# Machine-learning estimates for known or invented materials

[ML-r²SCAN+U on a learned potential's paths] Ba2PtPbO6 (C2/c), Ba migration by the vacancy mechanism, charge: 2, path: the easiest: migration barrier = 2.27 eV
[ML-r²SCAN on a learned potential's paths] Pb3Yb4O12 (P-1), Yb migration by the interstitial mechanism, charge: 1, path: the easiest: migration barrier = 1.61 eV
[ML-r²SCAN on a learned potential's paths] Ca2Zn3In5S5O6 (R3m), Zn migration by the vacancy mechanism, charge: 1, path: the easiest: migration barrier = 1.08 eV
[ML-r²SCAN+rVV10 on a learned potential's paths] Sr2Bi3 (Immm), Bi migration by the vacancy mechanism, path: the easiest: migration barrier = 0.32 eV
[ML-r²SCAN on a learned potential's paths] HfSnO4 (P-1), O migration by the vacancy mechanism, charge: -2, path: the easiest: migration barrier = 0.93 eV
[ML-r²SCAN on a learned potential's paths] Ni6PdO8 (Fm-3m), Ni migration by the vacancy mechanism, charge: 2, path: the easiest: migration barrier = 1.02 eV
[ML-HSE06 on a learned potential's paths] SnMoO4 (C2/c), Mo vacancy hopping, ion charge: 2, path: the easiest: migration barrier = 2.01 eV
[ML-HSE06 on a learned potential's paths] ordered Tm2Se1.5S1.5 (I2_13), diffusion of interstitial S, path: the easiest: migration barrier = 0.52 eV
[ML-HSE06 on a learned potential's paths] GeTe (Pnma), diffusion of interstitial Ge, ion charge: 2, path: the easiest: migration barrier = 0.21 eV
[ML-r²SCAN on a learned potential's paths] NaPO2F2 (P-1), F vacancy hopping, ion charge: 1, path: the easiest: migration barrier = 0.36 eV
[ML-r²SCAN+rVV10 on a learned potential's paths] MgCuScO2S (Cmcm), Cu vacancy hopping, ion charge: 1, path: the easiest: migration barrier = 0.43 eV
[ML-r²SCAN on a learned potential's paths] PbBi2O4 (Pnma), diffusion of interstitial O, ion charge: -2, path: the easiest: migration barrier = 0.79 eV
[ML-r²SCAN on a learned potential's paths] ordered InAs0.25P0.75 (P-43m), diffusion of interstitial In, ion charge: 3, path: the easiest: migration barrier = 0.85 eV
[ML-HSE06 on a learned potential's paths] Ba2Al6O11 (R3), Ba vacancy hopping, ion charge: 2, path: the easiest: migration barrier = 1.79 eV
[ML-HSE06 on a learned potential's paths] Sr2PdPbO6 (P2_1/c), Sr vacancy hopping, ion charge: 2, path: the easiest: migration barrier = 2.48 eV
[ML-r²SCAN on a learned potential's paths] Co4Al13 (C2/m), diffusion of interstitial Al, path: the easiest: migration barrier = 0.54 eV